Estimates, from a fitted model

For each compound: ML-estimated energy gap [electron-volts]; ML-estimated tensile modulus [GPa]; ML-estimated linear thermal expansion coefficient [10⁻⁶/K]; ML-estimated enthalpy of formation ΔH_f [eV/atom]; ML-estimated thermal conductivity [W/(m K)]
AgBiTeO: 0.54 54 19.4 -0.60 0.61
K3PS3Te (P-421c): 2.73 19.4 34.2 -1.08 0.9
Al<sub>0.5</sub>Ti<sub>0.5</sub>O<sub>2</sub>: 3.78 244 6.9 -3.24 4.6
BaAg<sub>1.8</sub>Cu<sub>0.2</sub>GeS<sub>4</sub>: 2.13 48.0 13.1 -0.91 0.52
Hf<sub>7</sub>Cu<sub>4</sub>S<sub>16</sub>: 1.33 85 8.1 -1.47 2.1
Na<sub>2</sub>SrSiSe<sub>4</sub>: 3.34 37.5 23.4 -1.36 1.1
Na<sub>2</sub>CdSi<sub>0.1</sub>Sn<sub>0.9</sub>S<sub>4</sub>: 2.57 26.8 14.6 -0.94 1.6
RbHf<sub>2</sub>Ta<sub>3</sub>O<sub>12</sub>: 4.09 160 4.5 -3.25 2.3
SrZr<sub>4</sub>Mn<sub>3</sub>O<sub>12</sub>: 3.49 203 8.3 -3.22 2.3
Ge0.45Sn0.55O2: 3.96 292 4.6 -1.97 39
La0.6Gd1.4GeBr2: 0.44 44.6 18.6 -1.67 1.2
GeV4S5.6Se2.4: 0.36 94 11.9 -0.94 2.0
Ca<sub>0.05</sub>Mg<sub>1.95</sub>NBr (Pna2<sub>1</sub>): 3.76 110 14.3 -1.29 3.4
DyAl4Te6HO19: 4.26 87 11.4 -2.08 1.6
In0.22Ga0.78As: 1.12 99 6.3 -0.38 10
CsCd<sub>4</sub>Ga<sub>4.6</sub>Al<sub>0.4</sub>Te<sub>12</sub>: 1.71 36.4 11.7 -0.54 0.76
Rb4MnAs2S8: 2.10 22.0 27.2 -0.90 0.9
La<sub>2</sub>ScCuO<sub>6</sub>: 1.60 179 10.5 -3.11 3.2
Zn<sub>0.98</sub>Mg<sub>0.02</sub>GeAs<sub>2</sub>: 1.14 98 7.3 -0.22 8
BiS<sub>0.24</sub>Se<sub>0.76</sub>I (P3m1): 1.15 28.8 21.9 -0.36 0.62
Ba<sub>2</sub>Zn<sub>0.2</sub>B<sub>1.7</sub>Tm<sub>0.3</sub>S<sub>5.2</sub>: 3.24 47.9 15.5 -1.57 0.9
KFe2I3O13: 2.12 60 19.3 -0.83 2.5
SiOBr: 5.28 24.3 21.2 -1.83 3.9
Te<sub>0.3</sub>Se<sub>0.7</sub>Ge: 0.70 45.9 14.4 -0.26 0.9
Ce(AgS)<sub>3</sub>: 1.54 47.4 14.1 -0.93 0.50
Sb<sub>2</sub>As<sub>6</sub>Pb<sub>7</sub>S<sub>19</sub>: 1.60 37.0 17.8 -0.34 0.56
Cs<sub>0.6</sub>Rb<sub>0.4</sub>I<sub>3</sub>: 1.70 9.5 51.6 -0.90 0.31
BiAl2GaS6 (No. 11): 2.18 57 11.0 -0.95 1.1
AgInS1.3O0.7: 1.79 58 10.7 -0.76 1.0
As<sub>0.04</sub>BiO<sub>6</sub>P<sub>0.96</sub>Zn<sub>2</sub>: 3.31 103 9.1 -1.94 1.5
Ta<sub>0.15</sub>Sn<sub>0.85</sub>N<sub>0.5</sub>O<sub>1.5</sub>: 2.72 180 6.2 -1.52 5.0
Na2GdO3 (Pnn2): 4.51 100 18.2 -2.54 3.5